Values estimated by a neural network for known or invented materials

* AuI (gold iodide) (P3_221): ML-r²SCAN vibrational free energy (298 K) -95 meV/atom
* ScGaSiO5 (P2_1/c): ML-r²SCAN vibrational free energy (298 K) 65 meV/atom
* Cu2MnGeTe4 (Pmn2_1): ML-r²SCAN vibrational free energy (298 K) -48 meV/atom
* AgGa5S8 (P-42m): ML-r2SCAN+rVV10 vibrational free energy (298 K) -5 meV/atom
* Sr3TiSn2O9 (strontium titanium tin oxide) (P-3m1): ML-r²SCAN vibrational free energy (298 K) 25 meV/atom
* Cs6Cd2Hg4Pb3Br24 (P4/nbm): ML-r2SCAN+rVV10 vibrational free energy (298 K) -89 meV/atom
* Sr3TiIn2Ge2O12 (P212121): ML-r²SCAN vibrational free energy (298 K) 33 meV/atom
* BaZr5Ni3P4Se3 (C2/m): ML-r²SCAN vibrational free energy (298 K) -10 meV/atom
* Ba5Tm8Zn4O21 (barium thulium zinc oxide) (I4/m): ML-r²SCAN vibrational free energy (298 K) 15 meV/atom
* KCaAgSnS4 (P-42m): ML-r²SCAN vibrational free energy (298 K) -30 meV/atom
* ZnGeF6 (R-3): ML-r²SCAN vibrational free energy (298 K) 28 meV/atom
* Ba4InNi3F17 (P-421m): ML-r2SCAN+U vibrational free energy (298 K) 2 meV/atom
* CrAsS4 (P-1): ML-r2SCAN+rVV10 vibrational free energy (298 K) 1 meV/atom
* Zn2BO2N (Cmc2_1): ML-r²SCAN vibrational free energy (298 K) 67 meV/atom
* Sc2Ge5 (scandium germanide) (Pmmn): ML-r²SCAN vibrational free energy (298 K) -22 meV/atom
* LiEuO2 (Pnma): ML-r²SCAN vibrational free energy (298 K) 25 meV/atom